Estimated by a model fitted to DFT

Compound  Case  Functional  Binding energy when E_F lies at mid-gap [eV]
polar orthorhombic HfO2  substitutional lanthanum on the hafnium sublattice next to an oxygen atom occupying a hafnium site  ML-predicted HSE06  0.87